Machine-learning estimates for possibly hypothetical materials (not calculations).

ML-DFT-r2SCAN predicts that ordered Mg0.125Zn0.875Mn4O5 (P42/mmc) has a mean sound speed of 3.71 km/s.

ML-DFT-r2SCAN gives LaAg2CaGe (I4mm) a mean sound speed of 2.15 km/s.

ML-r2SCAN+rVV10 gives As2Ca3S7 (Cmc21) a mean sound speed of 2.63 km/s.

ML-DFT-r2SCAN predicts that Ru3MnZr9Mg14 (P-6m2) has a mean sound speed of 3.21 km/s.

ML-DFT-r2SCAN predicts that MnLi31O8SCl15 (P4mm) has a mean sound speed of 4.10 km/s.

ML-DFT-r2SCAN gives NP3O9 (Cc) a mean sound speed of 3.45 km/s.

ML-r2SCAN+rVV10 gives Ag3NbSe2S2 (Cmm2) a mean sound speed of 1.65 km/s.

ML-DFT-r2SCAN predicts that OCuGe (P-62m) has a mean sound speed of 2.13 km/s.

ML-DFT-r2SCAN gives Ba3In2MoO9 (P-3m1) a mean sound speed of 3.70 km/s.

ML-DFT-r2SCAN gives Ni6TiZr5SiAs5 (P21/m) a mean sound speed of 3.74 km/s.

ML-DFT-r2SCAN predicts that Sn2Tc2Co3Ti4Zr4 (P4/mmm) has a mean sound speed of 3.41 km/s.

ML-DFT-r2SCAN gives Sc10Ga4Te16Ir7S4 (C2/m) a mean sound speed of 2.53 km/s.